Estimates for ideal, clean interfaces

Q: What does estimated r2SCAN+rVV10 give for cubic Mo₃Si (100) with a cubic Ta₃Al₂C (100) overlayer?
A: The work of separation W_sep is 5.1 J m-2.

Task: estimate the estimated r2SCAN+rVV10 result for rhombohedral RbHoO₂ (10-11) with a cubic Pd₃Sn (110) overlayer (remark: this method failed a lab check: work of separation).
Answer: work of separation W_sep 1.1 J m-2

Q: What does estimated r2SCAN+rVV10 give for cubic BaSe (100) with a tetragonal TiAl₃ (101) overlayer (remark: this method failed a lab check: work of separation)?
A: The work of separation W_sep is 0.9 J m-2.

Q: What does estimated r2SCAN+rVV10 give for cubic Co₂MnSn (110) with a hexagonal Mo₂GaC (10-10) overlayer?
A: The work of separation W_sep is 2.4 J m-2.

Q: What does estimated r2SCAN+rVV10 give for trigonal HfTe₂ (0001) with a cubic NdHg (100) overlayer?
A: The work of separation W_sep is 1.4 J m-2.

Q: What does estimated r2SCAN+rVV10 give for cubic ThP (100) with a cubic Cr (100) overlayer?
A: The work of separation W_sep is 2.3 J m-2.

Q: What does estimated r2SCAN+rVV10 give for tetragonal HfO₂ (100) with a monoclinic Ta₂Te₃ (20-1) overlayer (remark: this method failed a lab check: work of separation)?
A: The work of separation W_sep is 0.4 J m-2.

Task: estimate the estimated r2SCAN+rVV10 result for Pnma LaGaO3(001) on Fm-3m Li2S(110).
Answer: work of separation W_sep 1.5 J m-2

Q: What does estimated r2SCAN+rVV10 give for tetragonal InGaP₂ (112) [zincblende (110)] with a tetragonal W₅Si₃ (110) overlayer (remark: this method failed a lab check: work of separation)?
A: The work of separation W_sep is 2.5 J m-2.

Q: What does estimated r2SCAN+rVV10 give for tetragonal BaHfN₂ (001) with a tetragonal TiAl (110) overlayer (remark: this method failed a lab check: work of separation)?
A: The work of separation W_sep is 1.5 J m-2.

Q: What does estimated r2SCAN+rVV10 give for hexagonal MoSe₂ (0001) with a tetragonal TaAs (001) overlayer (remark: this method failed a lab check: work of separation)?
A: The work of separation W_sep is 1.7 J m-2.

Task: estimate the estimated r2SCAN+rVV10 result for hexagonal ZrB₂ (0001) with an orthorhombic TiSi (001) overlayer.
Answer: work of separation W_sep 3.7 J m-2

Task: estimate the estimated r2SCAN+rVV10 result for I4/mmm RbAgO(110) on P-3m1 MgI2(0001).
Answer: work of separation W_sep 0.2 J m-2

Q: What does estimated r2SCAN+rVV10 give for cubic BaTe (100) with a cubic Ba₃SnO (100) overlayer (remark: this method failed a lab check: work of separation)?
A: The work of separation W_sep is 0.7 J m-2.

Task: estimate the estimated r2SCAN+rVV10 result for cubic HoS (100) with an orthorhombic TiB (101) overlayer.
Answer: work of separation W_sep 2.3 J m-2

Task: estimate the estimated r2SCAN+rVV10 result for cubic SrTe (100) with a hexagonal Zn (0001) overlayer (remark: this method failed a lab check: work of separation).
Answer: work of separation W_sep 0.6 J m-2

Task: estimate the estimated r2SCAN+rVV10 result for orthorhombic FeB (210) with a cubic Y₂C₃ (100) overlayer.
Answer: work of separation W_sep 2.5 J m-2

Q: What does estimated r2SCAN+rVV10 give for Al3Sc(111) on MgCO3(10−14) (calcite structure) (remark: this method failed a lab check: a work of adhesion's change between two substrates)?
A: The work of separation W_sep is 0.5 J m-2.

Q: What does estimated r2SCAN+rVV10 give for cubic BP (111)B with a trigonal Er₂O₂Se (0001) overlayer?
A: The work of separation W_sep is 1.1 J m-2.

Q: What does estimated r2SCAN+rVV10 give for trigonal La₂O₃ (0001) with a cubic ScF₃ (110) overlayer?
A: The work of separation W_sep is 1.2 J m-2.

Task: estimate the estimated r2SCAN+rVV10 result for Cmcm CrB(010) on P42/mnm MgF2(100) (remark: this method failed a lab check: work of separation).
Answer: work of separation W_sep 0.7 J m-2

Q: What does estimated r2SCAN+rVV10 give for Ga(010) on TiSi2(111) (C49 structure) (remark: this method has passed no lab check, and failed one on pairs that react)?
A: The work of separation W_sep is 1.8 J m-2.

Task: estimate the estimated r2SCAN+rVV10 result for monoclinic In₂Si₂O₇ (110) with a hexagonal Os (0001) overlayer (remark: this method failed a lab check: work of separation).
Answer: work of separation W_sep 1.8 J m-2

Q: What does estimated r2SCAN+rVV10 give for orthorhombic Li₂PdO₂ (011) with a cubic Ag (100) overlayer (remark: this method failed a lab check: work of separation)?
A: The work of separation W_sep is 0.9 J m-2.